Values estimated by a neural network for materials that may not exist (not first-principles results):

ML-r2SCAN meta-GGA run on orthorhombic cobalt hydride (Co3H2) (space group #70) finished: bulk modulus B = 210 GPa
ML-r2SCAN+rVV10 run on Ge2AuTe4 (space group C2/m), neutral Ge vacancy, Ge-rich finished: E_form = 0.70 eV
ML-r2SCAN+rVV10 run on monolayer HfSe2 on Cu3Au(111) finished: unrelaxed work of separation W_sep = 0.75 J m⁻²
ML-r2SCAN+rVV10 run on cubic Ra4Mg4PtHf7O24 (space group #215) finished: elastic shear modulus = 92 GPa
ML-r2SCAN meta-GGA run on crystalline Ta3TiN4 on amorphous HfSiO4 (remark: a learned potential made the glass) finished: unrelaxed work of separation = 0.62 J m⁻²
ML-r2SCAN with HSE06 band edges run on ZnSe(110)–PtBi interface (remark: this method failed a lab check) finished: Schottky barrier to the conduction band = 1.16 eV
ML-r2SCAN meta-GGA run on Ca2In9Sn (space group P4/mmm) finished: estimated band-gap energy = 0.00 eV
ML-HSE06 hybrid DFT run on amorphous Ge18Si19Sb6Te28S29 (remark: a learned potential made the glass) finished: estimated band gap excluding tail states = 1.94 eV